Surrogate-model predictions

estimated r2SCAN meta-GGA gives Mo migration by the interstitial mechanism in GaN (space group P63mc) (wurtzite, charge +1) a migration barrier of 1.3 eV.
ML-HSE06 hybrid DFT gives O on C's site next to interstitial Cl in C (space group Fd-3m) an E_bind for O_C (q = -1) + Cl_i (q = 0) ⇌ (O_C-Cl_i) (q = -1) (energy released on pairing) of 5.29 eV.
ML-HSE06 hybrid DFT gives the O_N-Sb_B complex in h-BN (space group P63/mmc) an E_bind for O_N (q = +1) + Sb_B (q = +2) ⇌ (O_N-Sb_B) (q = +3) (energy released on pairing) of -1.85 eV.
ML-HSE06 hybrid DFT predicts that the Li_i-Li_i complex in wurtzite AlN (space group P63mc) (remark: shallow levels aren't counted) has a (+2/0) CTL above the VBM of 4.59 eV.
ML-HSE06 hybrid DFT gives the Al_Si-Cl_C complex in 4H-CSi (remark: shallow levels aren't counted) a (-1/-2) CTL above the VBM of 3.14 eV.
ML-predicted HSE06 hybrid DFT predicts that substitutional C next to substitutional vanadium in diamond cubic Si has an E_bind for Fermi level at the valence band maximum (energy released on pairing) of 0.07 eV.
ML-predicted HSE06 hybrid DFT gives the Ga_O-Na_Zr complex in HfO4Zr (space group Pc) (an ordered alloy) an E_bind for Fermi level in the middle of the gap (energy released on pairing) of 2.81 eV.
ML-HSE06 hybrid DFT predicts that the As_Si-Fe_i complex in quartz (O2Si) (space group P3221) (remark: shallow levels aren't counted) has a (+2/+1) CTL above the VBM of 1.56 eV.
estimated HSE06 hybrid DFT predicts that the Mn_Hf-Fe_i complex in baddeleyite-type HfO2 has an E_bind for Mn_Hf (q = -1) + Fe_i (q = +1) ⇌ (Mn_Hf-Fe_i) (q = 0) (energy released on pairing) of 1.54 eV.
ML-HSE06 hybrid DFT predicts that the C_Si-N_Ge complex in zinc-blende GeSi (an ordered alloy) has an E_bind for C_Si (q = 0) + N_Ge (q = -1) ⇌ (C_Si-N_Ge) (q = -1) (energy released on pairing) of 0.49 eV.
ML-predicted HSE06 hybrid DFT predicts that the B_In-Sn_In complex in bixbyite In2O3 (space group Ia-3) has an E_bind for B_In (q = 0) + Sn_In (q = +1) ⇌ (B_In-Sn_In) (q = +1) (energy released on pairing) of 0.07 eV.
ML-predicted HSE06 hybrid DFT gives diffusion of Zr-site Hf via Zr vacancies in tetragonal O2Zr (charge state -4) a migration barrier of 3.24 eV.
ML-estimated HSE06 hybrid DFT gives the Ge_Al-Cl_i complex in α-Al2O3 an E_bind for Ge_Al (q = +1) + Cl_i (q = +1) ⇌ (Ge_Al-Cl_i) (q = +2) (energy released on pairing) of -0.24 eV.
ML-predicted HSE06 hybrid DFT predicts that the W_Ga-Co_i complex in β-Ga2O3 (space group C2/m) (remark: shallow levels aren't counted) has a (+4/+3) CTL above the VBM of 1.85 eV.
surrogate r2SCAN meta-GGA predicts that diffusion of Ga-site Li via Ga vacancies in zinc-blende GaSb (charge state +1) has a migration barrier of 1.23 eV.
ML-predicted HSE06 hybrid DFT predicts that the Ga_Y-K_i complex in bixbyite O3Y2 has an E_bind for Ga_Y (q = +1) + K_i (q = +1) ⇌ (Ga_Y-K_i) (q = +2) (energy released on pairing) of 0.35 eV.